{"formula": "film of P6_3/mmc CuAlO2(10-10) on Pm-3m BaSnO3(100), fit 3", "xc": "ML-r2SCAN+rVV10 with HSE06 band edges", "hole barrier from CuAlO2 into BaSnO3 [eV]": 1.7}
{"formula": "film of I4/mmm Rb2HgO2(001) on F-43m AlAs(110)", "xc": "ML-r2SCAN+rVV10 with HSE06 band edges", "hole barrier from Rb2HgO2 into AlAs [eV]": 0.9}
{"formula": "Cmcm CsCuO(100) on Fd-3m Ge(100), fit 3", "xc": "ML-r2SCAN+rVV10 with HSE06 band edges", "hole barrier from CsCuO into Ge [eV]": -1.2}
{"formula": "film of Fm-3m ScN(100) on P4/nmm LaSF(001)", "xc": "ML-r2SCAN+rVV10 with HSE06 band edges", "hole barrier from ScN into LaSF [eV]": 2.0}
{"formula": "film of R-3m RbErS2(0001) on R-3m RbPrSe2(0001)", "xc": "ML-r2SCAN+rVV10 with HSE06 band edges", "remark": "4f levels left out", "hole barrier from RbErS2 into RbPrSe2 [eV]": -0.3}
{"formula": "film of Pnma Mg2SiO4(101) on Pbam Ca2SnO4(010)", "xc": "ML-r2SCAN+rVV10 with HSE06 band edges", "hole barrier from Mg2SiO4 into Ca2SnO4 [eV]": -0.4}
{"formula": "film of F-43m YPtSb(110) on Fm-3m PbS(100)", "xc": "ML-r2SCAN+rVV10 with HSE06 band edges", "hole barrier from YPtSb into PbS [eV]": 1.0}
{"formula": "film of P-4m2 CdZnTe2(100) [zincblende (110)] on F-43m InP(110)", "xc": "ML-r2SCAN+rVV10 with HSE06 band edges", "hole barrier from CdZnTe2 into InP [eV]": 0.3}
{"formula": "film of R-3c LaAlO3(10-14) on C2/m As2Te3(001)", "xc": "ML-r2SCAN+rVV10 with HSE06 band edges", "hole barrier from LaAlO3 into As2Te3 [eV]": -2.7}
{"formula": "film of Cmcm InI(111) on P-4m2 CdZnTe2(001) [zincblende (100)]", "xc": "ML-r2SCAN+rVV10 with HSE06 band edges", "hole barrier from InI into CdZnTe2 [eV]": 0.1}
{"formula": "film of Pmc2_1 AlInN2(010) [wurtzite (10-10)] on I-42d CuInS2(101)", "xc": "ML-r2SCAN+rVV10 with HSE06 band edges", "hole barrier from AlInN2 into CuInS2 [eV]": -0.9}
{"formula": "film of Pmc2_1 InGaN2(010) [wurtzite (10-10)] on Cmcm SnSe(010)", "xc": "ML-r2SCAN+rVV10 with HSE06 band edges", "hole barrier from InGaN2 into SnSe [eV]": -1.4}
{"formula": "film of F-43m YPtSb(110) on I4_1/amd ScVO4(101)", "xc": "ML-r2SCAN+rVV10 with HSE06 band edges", "hole barrier from YPtSb into ScVO4 [eV]": 4.1}
{"formula": "Pnma SrZnO2(100) on P3121 GeO2(10-10)", "xc": "ML-r2SCAN+rVV10 with HSE06 band edges", "hole barrier from SrZnO2 into GeO2 [eV]": 2.6}
{"formula": "film of F-43m GaSb(100) on Fm-3m Li2O(111)", "xc": "ML-r2SCAN+rVV10 with HSE06 band edges", "hole barrier from GaSb into Li2O [eV]": 2.9}
{"formula": "film of R-3c PrAlO3(11-20) on Pnma SrZrO3(001)", "xc": "ML-r2SCAN+rVV10 with HSE06 band edges", "remark": "4f levels left out", "hole barrier from PrAlO3 into SrZrO3 [eV]": 0.3}